These notes report only estimates from a machine-learned model of what the named methods would give, not calculations or measurements. Some random noise has been added.

ML-predicted r2SCAN puts the work of separation after relaxation for Ir(111) on baddeleyite-type HfO2(111) with Cl impurities at 2.1e14 cm⁻² between them (remark: not checked against measurements) at 0.3 J/m2.
Note that the ML-predicted HSE06 pair stabilization energy (energy saved by combining two neutral defects into a neutral complex) for the nearest-neighbour configuration of the Zr_i defect and S on the O sublattice in tetragonal SrTiO3 is about 0.87 eV.
ML-predicted r2SCAN predicts the relaxed separation energy per unit area for the Mo(110)/tetragonal zirconia-type HfO2(001) interface with S at a dose of 1.4e15 cm^-2 (remark: not checked against measurements) to be about 0.2 J/m2.
Density functional theory with ML-predicted r2SCAN puts the work of separation after relaxation for Al(111) bonded to molybdenum disilicide-type MoSi2(001) with F at 2.4 atoms per nm² in between (remark: not checked against measurements) at 1.12 J/m2.
Result for one Cl atom in an interstitial position attached to the vacancy-dopant cluster ZnV in silicon, ML-predicted HSE06 level, neutral-interstitial binding energy: 4.3 eV.
The ML-predicted HSE06 prediction for the pair binding energy of a single C atom replacing Si and Mn on the Ge sublattice on neighbouring sites in SiGe (remark: all defects neutral) is 1.0 eV.
The ML-predicted HSE06 value of the binding energy (neutral pair relative to its separate neutral parts, positive if bound) for Cl at an interstitial site directly beside Mn at an interstitial site in bixbyite Y2O3 is 4.6 eV.
Applied to a single C atom replacing Si where Ta3Au meets Si(110) (remark: an idealized interface), ML-predicted r2SCAN gives the interface segregation energy (lowest-energy interface site minus semiconductor bulk site) as about -1.5 eV.
In the ML-predicted HSE06 description of the Pd-on-Si substitution and Sc on the Ge sublattice side by side in SiGe, ordered as zinc blende (the real alloy is random), the neutral-pair binding energy is 1.9 eV.
The defect-pair binding energy for a complex of an adsorbed Ni atom and the Ga_Mo substitutional defect at nearest-neighbour separation in monolayer MoS2 (remark: all defects neutral), according to ML-predicted HSE06, is about 2.8 eV.
Based on ML-predicted HSE06, the neutral-pair binding energy for a single H interstitial with As occupying one O site as its nearest neighbour in Cu2O is estimated at 1.8 eV.
The ML-predicted HSE06 prediction for the trap binding energy (last interstitial only, all species neutral, positive if trapped) of a monovacancy with two Ge substituted in its first shell in Si (Fd-3m) after capturing an interstitial Hf atom is about 3.5 eV.
For the neutral-pair binding energy (positive when the pair is more stable than its separate neutral parts) for AlAs containing a single Bi atom replacing As and one C atom in place of a host Al atom as nearest neighbours, the ML-predicted HSE06 value is about 0.82 eV.
Within ML-predicted HSE06, the pairwise binding energy for the nearest-neighbour pair of Sb on the N sublattice and the P-on-N substitution in BN (P63/mmc) (remark: all defects neutral) comes to 1.1 eV.
